ML-DFT (r2SCAN) gives orthorhombic Sn<sub>3</sub>Ta (Cmcm) a predicted E<sub>gap</sub> of 0.0 eV.
ML-r2SCAN+rVV10 gives orthorhombic CoGdC<sub>2</sub> (Amm2) an incompressibility of 177 GPa.
ML-r2SCAN with HSE06 band edges predicts that the point defect O<sub>i</sub> in monoclinic BaSi<sub>2</sub>O<sub>5</sub> (remark: further charges may be stable) has an acceptor ionization energy (-1/0) of 2.9 eV.
ML-DFT (r2SCAN) gives tetragonal AlPd<sub>5</sub>Y (P4/mmm) an elastic shear modulus of 52 GPa.